Estimated by a model fitted to DFT

compound & method & work of separation W$_{sep}$ [J/m²] \\
\hline
C2/c BiO$_2$(11-1)/I-4 BPO$_4$(100) & surrogate r2SCAN+rVV10 & 0.21 \\